For the model, CdAg2SiSe4 gets an ML-estimated E_g of 1.9 eV. For the model, Ni0.2Cu1.8GeO4 gets an ML-estimated E_g of 2.6 eV. For the model, Mg4Al4S5Se7 gets an ML-estimated E_g of 2.7 eV. For the model, SrMo0.9Ge0.1O3 gets an ML-estimated E_g of 0.33 eV. For the model, Ru0.6C5.4O2Cl4 gets an ML-estimated E_g of 2.2 eV. For the model, V0.98Fe0.02Zn2BiO6 gets an ML-estimated E_g of 2.3 eV. For the model, C0.96Ni0.04 gets an ML-estimated E_g of 3.1 eV. For the model, triclinic BaMn(IO3)4 (P1) gets an ML-estimated E_g of 2.9 eV.